| Crystal | Symmetry | System | Method | Remark | Result |
|---|---|---|---|---|---|
| CsHf4N5 | R-3m | - | ML-r2SCAN | - | bulk modulus 172 GPa |
| PtTiO4 | Cmmm | neutral O vacancy, O-rich | ML-r2SCAN | - | formation energy 2.62 eV |
| Ge18H20O | P-1 | - | ML-r2SCAN+rVV10 | - | mean electron effective mass 0.75 m_e |
| Hf2GaSi | Amm2 | (100) surface | ML-RPBE | - | adsorption energy of S by RPBE -2.38 eV |
| yttrium orthosilicate | C2/c | As replacing Si (AsSi) | an ML model of the study of a defect (r2SCAN, against HSE06's band edges) | further charges may be stable | defect's formation energy in mid-gap, under the growth that favours it 0.72 eV |
| NiAl (110) on Ti2N (111) (anti-rutile structure) | - | - | ML-r2SCAN+rVV10 | this method failed a lab check | work of separation 2.71 J/m² |
| In0.1875Al0.75Ga0.0625As/Zn0.75Mg0.25S0.375Se0.5625Te0.0625 heterojunction grown on GaAs(001) | - | - | ML-HSE06 + SOC | this method failed a lab check | hole barrier from the first layer into the second 0.83 eV |
| Rh2Si on a 3C-SiC (100) substrate | - | - | ML-r2SCAN | - | interface energy 1.39 J/m² |
| BiPtZr | Fddd | - | ML-r2SCAN | - | bulk modulus 102 GPa |
| ScInSn | Cmcm | - | ML-r2SCAN+rVV10 | - | formation energy -0.48 eV/atom |
| IrTe2–monolayer BiOBr interface | - | - | ML-r2SCAN+rVV10 with HSE06 band edges | this method failed a lab check | electron barrier 0.17 eV |
| amorphous Sb22S53Se25 | - | - | ML-r2SCAN with HSE06's shift | a learned potential made the glass; this method failed a lab check | estimated Tauc gap 1.51 eV |
| SrTl2F4(001) slab | I4/mmm | - | ML-r2SCAN | - | ionization energy 6.05 eV |
| amorphous Si20Ga10Te42S28 | - | - | ML-HSE06 | a learned potential made the glass | estimated gap without tail states 1.88 eV |
| HfNa3Cl7 | Cm | - | ML-r2SCAN | - | electronic permittivity 2.62 |
| Ta0.64Mg0.36Ox glass | - | - | ML-r2SCAN | a learned potential made the glass | estimated gap with tail states 3.77 eV |
| Al (111) on TiO2-terminated SrTiO3 (001) (cubic perovskite structure) | - | - | ML-r2SCAN+rVV10 with HSE06 band edges | - | electron barrier 0.06 eV |
| VCaSiO5 | P-1 | - | ML-r2SCAN+U | - | bulk modulus 130 GPa |
| PaCe3K3S8 | R-3m | - | ML-HSE06 | - | estimated band gap 2.12 eV |
| HgV5Mn2O14 | R3 | - | ML-r2SCAN+rVV10 | - | mean electron effective mass 6.4 m_e |
| phosphorus | R-3m | dilute Ni solute | ML-r2SCAN+rVV10 | - | heat of solution from its element 0.43 eV |
| Zn3La6Te | P21/m | - | ML-r2SCAN | - | plasma frequency 1.43 eV |
| Sc4ZrO | R-3m | - | ML-HSE06 | - | estimated band gap 0.00 eV |
| hexagonal CuI (11-20) deposited on rhombohedral GeTe (11-20) | - | - | ML-r2SCAN+rVV10 | this method failed a lab check | work of separation 0.40 J/m² |